- amorphous As19Al16Sb13Te27Se25: an ML model of a learned potential density 4.89 g/cm³